## crystalline Ta3Pd electrode on a-Al2O3
ML-r²SCAN results
remark: a learned potential made the glass
unrelaxed W_sep: 3.1 J/m^2

## BiMo electrode on a-ZrO2, with 7 O/nm² at the interface
ML-r²SCAN results
remark: a learned potential made the glass
unrelaxed W_sep: 2.1 J/m^2

## TlNb electrode on a-HfSiO4
ML-r²SCAN results
remark: a learned potential made the glass
unrelaxed W_sep: 0.3 J/m^2

## crystalline PtC electrode on a-ZrO2
ML-r²SCAN results
remark: a learned potential made the glass
unrelaxed W_sep: 1.9 J/m^2

## Mg3Al electrode on a-Al2O3
ML-r²SCAN results
remark: a learned potential made the glass
unrelaxed W_sep: 1.6 J/m^2

## MoTa electrode on a-HfO2, with 7 O/nm² at the interface
ML-r²SCAN results
remark: a learned potential made the glass
unrelaxed W_sep: 3.0 J/m^2

## Bi3Zr electrode on a-HfO2
ML-r²SCAN results
remark: a learned potential made the glass
unrelaxed W_sep: 0.9 J/m^2

## crystalline Ir3Pt on amorphous Al2O3
ML-r²SCAN results
remark: a learned potential made the glass
unrelaxed W_sep: 1.2 J/m^2

## HfY electrode on a-HfO2, with 7 O/nm² at the interface
ML-r²SCAN results
remark: a learned potential made the glass
unrelaxed W_sep: 3.4 J/m^2

## crystalline Mg3Mo on amorphous Al2O3
ML-r²SCAN results
remark: a learned potential made the glass
unrelaxed W_sep: 2.2 J/m^2

## Pt3Bi electrode on a-HfO2
ML-r²SCAN results
remark: a learned potential made the glass
unrelaxed W_sep: 0.6 J/m^2

## InSi on amorphous SiO2
ML-r²SCAN results
remark: a learned potential made the glass
unrelaxed W_sep: 0.3 J/m^2

## NiW on amorphous ZrO2
ML-r²SCAN results
remark: a learned potential made the glass
unrelaxed W_sep: 2.6 J/m^2

## Y3Cu on amorphous SiO2
ML-r²SCAN results
remark: a learned potential made the glass
unrelaxed W_sep: 3.5 J/m^2

## crystalline Ta3ZrC4 electrode on a-HfSiO4, with 2 O/nm² at the interface
ML-r²SCAN results
remark: a learned potential made the glass
unrelaxed W_sep: 2.4 J/m^2

## crystalline Zn electrode on a-SiO2
ML-r²SCAN results
remark: a learned potential made the glass
unrelaxed W_sep: 0.1 J/m^2

## Au3Pt electrode on a-SiO2
ML-r²SCAN results
remark: a learned potential made the glass
unrelaxed W_sep: 0.1 J/m^2

## crystalline Zn electrode on a-Al2O3
ML-r²SCAN results
remark: a learned potential made the glass
unrelaxed W_sep: 0.6 J/m^2

## GaPb electrode on a-Al2O3, with 4.5 O/nm² at the interface
ML-r²SCAN results
remark: a learned potential made the glass
unrelaxed W_sep: 2.1 J/m^2

## TiRe on amorphous HfO2
ML-r²SCAN results
remark: a learned potential made the glass
unrelaxed W_sep: 3.7 J/m^2

## crystalline Tc3Ti electrode on a-ZrO2
ML-r²SCAN results
remark: a learned potential made the glass
unrelaxed W_sep: 3.2 J/m^2

## W3Mn electrode on a-SiO2
ML-r²SCAN results
remark: a learned potential made the glass
unrelaxed W_sep: 1.8 J/m^2

## crystalline W3MoN4 on amorphous Al2O3 with 7 O/nm² between them
ML-r²SCAN results
remark: a learned potential made the glass
unrelaxed W_sep: 3.1 J/m^2

## crystalline Zr3IrC4 electrode on a-HfO2, with 4.5 O/nm² at the interface
ML-r²SCAN results
remark: a learned potential made the glass
unrelaxed W_sep: 3.3 J/m^2